Surrogate-model predictions

ML-predicted HSE06 gives Ge on Si's site next to interstitial Cu in α-quartz SiO2 an energy released by the reaction Ge_Si(0) + Cu_i(+2) → Ge_Si–Cu_i(+2) of 0.04 eV.

ML-HSE06 predicts that K on Si's site next to Mg on Si's site in 4H-SiC has a binding energy when E_F lies at the conduction band's bottom of -1.96 eV.

ML-predicted r2SCAN predicts that the -2 state of C_O–V_O pair in monoclinic HfO2 has a diffusion barrier of 3.25 eV.

surrogate HSE06 gives a nearest-neighbor pair of a H interstitial and Be substituting for Ga in cubic GaAs a complex binding energy for total charge -2 of -0.12 eV.

ML-HSE06 predicts that a nearest-neighbor pair of a K atom at an interstitial site and Cd on the Al site in wurtzite AlN has a binding energy (positive if they attract) (between neutral defects) of 5.45 eV.

ML-r2SCAN predicts that Se_Te + V_Te complex in charge state +2 in ZnTe (zinc-blende) has an activation energy for migration of 1.54 eV.

surrogate HSE06 predicts that the Ge_Y-C_i pair in C-type Y2O3 (remark: shallow levels aren't counted) has a (+1/0) level measured from the valence band maximum of 3.47 eV.

estimated r2SCAN predicts that vacancy-mediated Si_O (V_O partner) [0] in ZrO2 (monoclinic) has an activation energy for migration of 2.65 eV.

estimated HSE06 predicts that a nearest-neighbor pair of a nitrogen interstitial and a beryllium interstitial in zircon-type HfSiO4 (remark: shallow levels aren't counted) has a transition level above valence band (+4/+3) of 1.02 eV.

ML-predicted HSE06 gives one C atom in place of a host Ga atom adjacent to a single Ga atom replacing P in zinc-blende GaP a neutral complex dissociation energy of 2.54 eV.

ML-predicted HSE06 predicts that the Na_Ga-V_O complex in InGaZnO4 [P2/m] (an ordered alloy) has a binding energy for Na_Ga(0) + v_O(+2) → Na_Ga–v_O(+2) of 0.83 eV.

surrogate HSE06 gives the nearest-neighbour pair of one Au atom in place of a host Si atom and the Au_Si substitutional defect in silicon a neutral complex dissociation energy of 1.57 eV.

estimated HSE06 predicts that the first-neighbour pair formed by Ti occupying one Mg site and C occupying one O site in rock-salt MgO (remark: shallow levels aren't counted) has a transition level above valence band (0/-1) of 4.73 eV.

surrogate HSE06 gives an interstitial vanadium atom next to an interstitial Li atom in c-In2O3 (remark: shallow levels aren't counted) a (3+/4+) transition level above the valence band of 1.66 eV.

ML-predicted HSE06 predicts that a H interstitial beside C in place of one W atom in bulk 2H-WSe2 has a stabilization energy of the pair in C_W(-2) + H_i(+1) → C_W–H_i(-1) of 2.14 eV.

ML-predicted HSE06 gives K substituting for Zn paired with a Na atom occupying a Zn site in zinc-blende ZnS a binding energy in the neutral charge state of 1.02 eV.

surrogate HSE06 gives substitutional phosphorus on the oxygen sublattice paired with an Y_Hf substitution in Hf0.5Zr0.5O2 in hafnia's polar orthorhombic form, with Hf and Zr in alternate (001) planes (remark: shallow levels aren't counted) a (+4/+2) level measured from the valence band maximum of 2.24 eV.

surrogate HSE06 gives a nearest-neighbor pair of magnesium in place of one cadmium atom and iodine in place of one tellurium atom in zinc-blende CdTe a binding energy for all-neutral constituents of 0.15 eV.

ML-predicted HSE06 predicts that a complex of Al on the W site and O substituting for S in 2H-WS2 [P63/mmc] has a Fermi-level-dependent binding energy at the valence band's top of 0.43 eV.

estimated HSE06 gives a nearest-neighbor pair of a Cu_i interstitial and Sr on the B site in h-BN [P63/mmc] a binding energy (positive if they attract) (Sr_B(-1) + Cu_i(-1) → Sr_B–Cu_i(-2)) of 1.53 eV.

surrogate HSE06 predicts that As occupying one O site next to the O vacancy in wurtzite ZnO has a binding energy (positive if they attract) (As_O(-1) + v_O(+2) → As_O–v_O(+1)) of 1.41 eV.

estimated HSE06 predicts that the nearest-neighbour configuration of the K interstitial and one Mn atom in place of a host Ga atom in wurtzite GaN (remark: shallow levels aren't counted) has a ε(+2/+1) above the valence band maximum of 0.41 eV.

estimated r2SCAN predicts that migration of interstitial tantalum in Al2O3 [R-3c] (corundum, charge +3) has an activation energy for migration of 3.45 eV.

estimated HSE06 predicts that an Y_Si substitution beside Cl at an O site in orthorhombic Si2N2O has a pair binding energy at total charge -2 of -0.04 eV.